Surrogate-model predictions

| Formula | System | Method | Remark | Result |
|---|---|---|---|---|
| ferroelectric orthorhombic HfO2 | single W atom replacing Hf and Lu occupying one Hf site on neighbouring sites | surrogate HSE06 | shallow levels aren't counted | energy of the +1/0 transition above the valence band top 3.17 eV |
| bixbyite Y2O3 | Ge_Y-Sc_Y pair | ML-estimated HSE06 | shallow levels aren't counted | (-1/-2) level measured from the valence band maximum 5.14 eV |